Machine-learning estimates, not calculations

Task: estimate the ML-predicted r²SCAN+rVV10 result for rhombohedral Ni3C(11-23) deposited on cubic C(100) (remark: this method failed a lab check: work of separation).
Answer: work of separation 4.22 J m-2

Q: What does ML-predicted r²SCAN+rVV10 give for bcc W(100) deposited on hexagonal Tm(0001)?
A: The work of separation is 3.93 J m-2.

Task: estimate the ML-predicted r²SCAN+rVV10 result for Rh(111) on CaMoO4(112) (scheelite structure) (remark: this method failed a lab check: a work of adhesion's change between two substrates).
Answer: work of separation 0.81 J m-2

Q: What does ML-predicted r²SCAN+rVV10 give for AlB2-type YbSi2(11-20) deposited on cubic Na2Se(111) (remark: this method failed a lab check: work of separation)?
A: The work of separation is 0.57 J m-2.

Q: What does ML-predicted r²SCAN+rVV10 give for cubic YbHg(110) deposited on tetragonal Zr2Ni(211)?
A: The work of separation is 2.41 J m-2.

Q: What does ML-predicted r²SCAN+rVV10 give for orthorhombic ZrGe2(021) deposited on hexagonal SrCuAs(11-20) (remark: this method failed a lab check: work of separation)?
A: The work of separation is 1.19 J m-2.